Rough figures, taken from calculations and perturbed at random

With approximate hybrid DFT (HSE06), we obtain for a titanium–calcium defect pair (Ti_Zr–Ca_Zr) in m-zirconium oxide (remark: the host may rearrange around Ca_Zr–Ti_Zr(+1); a lower state of Ca_Zr–Ti_Zr(+1) may be missing; the host may rearrange around Ca_Zr–Ti_Zr(0)) a (+/0) defect level above the top of the valence band of 0.74 eV. With approximate hybrid DFT (HSE06), we obtain for a niobium–nitrogen defect pair (Nb_Hf–N_O) in m-hafnium dioxide (remark: the host may rearrange around N_O–Nb_Hf(+4)) a (4+/3+) defect level above the top of the valence band of 1.17 eV. Calculations on Au on Si's site in diamond cubic Si (space group Fd-3m) with approximate hybrid DFT (HSE06) (remark: at or just beyond a band edge in HSE06) yield a (2+/+) defect level above the top of the valence band of 0.08 eV. Calculations on C on Ge's site next to S on Ge's site in diamond-cubic Ge (space group Fd-3m) with approximate hybrid DFT (HSE06) yield a (+/0) defect level above the top of the valence band of 0.41 eV. Calculations on a silicon–fluorine defect pair (Si_Al–F_O) in rhombohedral lanthanum aluminum oxide (space group R-3c, rhombohedral) with approximate hybrid DFT (HSE06) (remark: at or just beyond a band edge in HSE06) yield a (2+/0) defect level above the top of the valence band of 5.79 eV. With approximate hybrid DFT (HSE06), we obtain for vanadium on the silicon site adjacent to arsenic on the silicon site in 4H-silicon carbide (space group P63mc, hexagonal) a (2+/+) defect level above the top of the valence band of 1.01 eV. With approximate hybrid DFT (HSE06), we obtain for a hafnium–hafnium defect pair (Hf_Al–Hf_Al) in w-aluminum nitride a (−/2−) defect level above the top of the valence band of 5.21 eV.